Estimates, from a fitted model

ML-estimated volume per atom [Å³]:
ErNiTe2ClO6 is 15.92
RbAu0.1In0.9I4 is 45.4
RbEuP4O12 is 13.78
P2SnSe5 is 25.4
K2VFeF7 is 14.41
K3InSb2 is 37.7
Ce3Ge2N8I is 16.10
SrFe0.8Ir1.2 is 19.89